Estimates for ideal, clean interfaces

Calculations on cubic Laves phase ScNi$_2$ (100) on tetragonal Nb$_4$N$_5$ (001) with estimated r2SCAN+rVV10 yield a work of separation of 3.7 J/m².
With estimated r2SCAN+rVV10, we obtain for R32 Ni3S2(01-12) on F-43m Li2AgSb(110) (remark: this method failed a lab check: work of separation) a work of separation of 1.48 J/m².
Calculations on γ-AgI (110) on orthorhombic BaBr$_2$ (100) with estimated r2SCAN+rVV10 yield a work of separation of 0.25 J/m².
With estimated r2SCAN+rVV10, we obtain for cubic NiAl (110) on rhombohedral RbLuS$_2$ (10$\bar{1}$4) (remark: this method failed a lab check: work of separation) a work of separation of 0.73 J/m².
Calculations on tetragonal Nb$_4$N$_5$ (100) on rock-salt TbN (100) with estimated r2SCAN+rVV10 (remark: this method failed a lab check: work of separation) yield a work of separation of 2.34 J/m².
With estimated r2SCAN+rVV10, we obtain for orthorhombic perovskite SrRuO$_3$ (010) on tetragonal BaO$_2$ (001) (remark: this method failed a lab check: work of separation) a work of separation of 1.66 J/m².
With estimated r2SCAN+rVV10, we obtain for orthorhombic SrCaGe (001) on trigonal Sm$_2$O$_2$Se (01$\bar{1}$1) a work of separation of 0.88 J/m².
With estimated r2SCAN+rVV10, we obtain for P42/mnm ZnF2(100) on P-43m Cu3VSe4(110) a work of separation of 0.58 J/m².
Calculations on Fm-3m Pd(100) on P63/mmc Re(10-10) with estimated r2SCAN+rVV10 yield a work of separation of 5.11 J/m².
With estimated r2SCAN+rVV10, we obtain for Pm-3m NdCd(110) on I-42d CuGaS2(110) (remark: this method failed a lab check: work of separation) a work of separation of 1.92 J/m².
Calculations on Fm-3m KF(100) on Fd-3m ZnAl2O4(100) with estimated r2SCAN+rVV10 yield a work of separation of 0.95 J/m².
With estimated r2SCAN+rVV10, we obtain for stannite Cu$_2$CdSnTe$_4$ (101) on orthorhombic TlF$_3$ (010) a work of separation of 1.11 J/m².
With estimated r2SCAN+rVV10, we obtain for orthorhombic IrGe (001) on tetragonal Nb$_5$Se$_4$ (110) a work of separation of 1.55 J/m².
With estimated r2SCAN+rVV10, we obtain for γ-Li$_3$PO$_4$ (100) on orthorhombic RuSb$_2$ (010) a work of separation of 0.34 J/m².
Calculations on C2/m TaAs2(20-1) on Pm-3m YbPd(110) with estimated r2SCAN+rVV10 yield a work of separation of 2.21 J/m².
Calculations on orthorhombic Sr$_2$Nb$_2$O$_7$ (010) on NaCl-type LuN (100) with estimated r2SCAN+rVV10 yield a work of separation of 0.99 J/m².
Calculations on P63/mmc Ti(10-11) on Pnma TcP3(100) with estimated r2SCAN+rVV10 (remark: this method failed a lab check: work of separation) yield a work of separation of 4.78 J/m².
Calculations on bcc Cr (110) on cubic ScAs (100) with estimated r2SCAN+rVV10 yield a work of separation of 2.47 J/m².
Calculations on rhombohedral NiS (10$\bar{1}$1) on CaCu5-type ThIr$_5$ (11$\bar{2}$1) with estimated r2SCAN+rVV10 yield a work of separation of 2.88 J/m².
Calculations on cubic Mo$_3$Ge (100) on CrB-type TaB (010) with estimated r2SCAN+rVV10 yield a work of separation of 5.19 J/m².
Calculations on R3m InSe(0001) on F-43m SiC(111)A with estimated r2SCAN+rVV10 yield a work of separation of 0.6 J/m².
Calculations on tetragonal TiGa$_3$ (112) on tetragonal TaO$_2$ (110) with estimated r2SCAN+rVV10 yield a work of separation of 1.5 J/m².
Calculations on cubic CaSe (100) on rhombohedral KSmS$_2$ (0001) with estimated r2SCAN+rVV10 yield a work of separation of 0.19 J/m².
Calculations on C49 ZrSi$_2$ (001) on tetragonal CoPt (100) with estimated r2SCAN+rVV10 yield a work of separation of 4.04 J/m².